# Learned estimates of DFT results for known or invented materials (not first-principles results)

ML-RPBE run on NbRh2Pt (space group I4/mmm), (001) surface finished: Ead of O using RPBE = -0.2 eV
ML-DFT (r2SCAN) run on GeRh4 (space group I4/mmm) finished: enthalpy of formation = -0.2 eV/atom
ML-DFT (r2SCAN) run on As2HHf2 (space group C2/m, #12) finished: enthalpy of formation = -0.9 eV/atom
ML-hybrid DFT (HSE06) run on La2O2S (space group P-3m1), O on S's site (remark: further charges may be stable) finished: (0/-) defect level above the top of the valence band = 4.0 eV
ML-r2SCAN+rVV10 run on RuO2(110)/CuZn(110) interface (remark: this method failed a lab check) finished: work of separation = 2.0 J m⁻²
ML-r2SCAN+rVV10 on a learned potential's paths run on Al4Ba2CdTe13 (space group R-3m, #166), barium vacancy migration, ion charge: 1, path: the easiest finished: migration barrier = 1.3 eV
ML-r2SCAN+rVV10 with HSE06 band edges run on film of tetragonal PbTiO3(100) on TiS3(001) finished: valence-band offset (film minus the substrate) = 0.2 eV
ML-DFT (r2SCAN) run on CsLaAu2As2 (space group P63/mmc), (10-13) surface finished: surface energy σ = 0.5 J m⁻²